compound	functional	unrelaxed work of separation [J/m²]
monolayer palladium diselenide/tin(100)	ML-r2SCAN+rVV10	0.5
monolayer zirconium nitride chloride/vanadium nitride (100)	ML-r2SCAN+rVV10	0.5
monolayer platinum diselenide/titanium(10-11)	ML-r2SCAN+rVV10	5.0
monolayer bismuth oxychloride/purple plague (111)	ML-r2SCAN+rVV10	0.4
monolayer WSSe (Se side down)/antimony(0001)	ML-r2SCAN+rVV10	0.2
monolayer α-In2Se3 (octahedral indium down)/zirconium ditelluride	ML-r2SCAN+rVV10	0.3
monolayer MoSSe (Se side down)/HfSiS	ML-r2SCAN+rVV10	0.3
monolayer WSi2N4/copper(100)	ML-r2SCAN+rVV10	0.5
monolayer PdS2 on Ir(111)	ML-r2SCAN+rVV10	1.9
monolayer ZrS3 on MoSi2(110)	ML-r2SCAN+rVV10	1.5
monolayer molybdenum diselenide/iridium(110)	ML-r2SCAN+rVV10	1.6
monolayer WSi2N4/Td-MoTe2	ML-r2SCAN+rVV10	0.3
monolayer tungsten diselenide/niobium nitride (100)	ML-r2SCAN+rVV10	0.9
monolayer GaTe on NbSe2	ML-r2SCAN+rVV10	0.3
monolayer GeSe on Pt(100)	ML-r2SCAN+rVV10	3.0
monolayer platinum ditelluride/antimony(01-12)	ML-r2SCAN+rVV10	0.4
monolayer molybdenum ditelluride/niobium carbide (100)	ML-r2SCAN+rVV10	0.7
monolayer zirconium nitride chloride/iridium(111)	ML-r2SCAN+rVV10	0.4
monolayer tin monosulfide/titanium(10-10)	ML-r2SCAN+rVV10	4.8
monolayer zirconium triselenide/platinum ditelluride	ML-r2SCAN+rVV10	0.4
monolayer MoSi2N4/tin(100)	ML-r2SCAN+rVV10	0.3
monolayer tin diselenide/aluminum(111)	ML-r2SCAN+rVV10	4.9
monolayer bismuth oxychloride/aluminum(110)	ML-r2SCAN+rVV10	0.3
monolayer SnSe2 on ZrC(100)	ML-r2SCAN+rVV10	0.9
monolayer palladium diselenide/aluminum(111)	ML-r2SCAN+rVV10	2.3
monolayer bismuth oxyiodide/titanium(0001)	ML-r2SCAN+rVV10	1.2
monolayer α-In2Se3 (octahedral indium down)/antimony(01-12)	ML-r2SCAN+rVV10	0.4
monolayer tin disulfide/lead(110)	ML-r2SCAN+rVV10	0.5
monolayer MoSi2N4/cadmium(0001)	ML-r2SCAN+rVV10	0.4
monolayer MoSe2 on TaS2	ML-r2SCAN+rVV10	0.4
monolayer WSSe (S side down)/gold(100)	ML-r2SCAN+rVV10	0.7